Rough figures, taken from calculations and perturbed at random.

At the approximate r2SCAN+rVV10 with HSE06 band edges level, the electron barrier for CuPd(110) on LaScO3(010) (orthorhombic perovskite structure) is 3.72 eV.
Approximate r2SCAN+rVV10 with HSE06 band edges puts the electron barrier for an Au(001)/MgO(001) stack at about 4.4 eV.
In the approximate r2SCAN with HSE06 band edges description of α-FeSi2 on AlGaN2(000-1) (remark: this method failed its lab check), the electron barrier is about 0.0 eV.
The approximate r2SCAN with hybrid band edges electron barrier for amorphous Si0.8Al0.2O1.38N0.35 on monolayer MoS2 (remark: a learned potential made the glass; this method failed its lab check) is 2.55 eV.
The approximate r2SCAN with HSE06 band edges electron barrier for Rh deposited on InAlP2(001) (remark: this method failed a lab check: a barrier's change between two contacts on one III–V crystal; this method failed a lab check: a barrier's change between two nitrides or other such compounds on Si or Ge) is 0.55 eV.
Note on amorphous P2O5 on monolayer WSe2 (remark: a learned potential made the glass; this method failed its lab check): electron barrier with approximate r2SCAN with hybrid band edges is 1.54 eV.
Approximate r2SCAN with HSE06 band edges | CoSi deposited on Si(110), with interfacial Hf (remark: this method failed its lab check) | electron barrier | about 0.5 eV
Based on approximate r2SCAN+rVV10 with HSE06 band edges, the electron barrier for Fm-3m LaSe(100) on P63/mmc CuScO2(10-10) (remark: this method failed a lab check: a barrier's change between two metals on one substrate) is estimated at 1.4 eV.
The table lists the approximate r2SCAN+rVV10 with HSE06 band edges electron barrier for a LaCd(110) contact to cubic LaAlO3(110) (remark: this method failed a lab check: a barrier's change between two metals on one substrate) as about 0.38 eV.
Method: approximate r2SCAN+rVV10 with HSE06 band edges; property: electron barrier; structure: a Ti2GaN(0001) contact to Li2S(111) (remark: this method failed a lab check: a barrier's change between two metals on one substrate); value: about 0.85 eV.
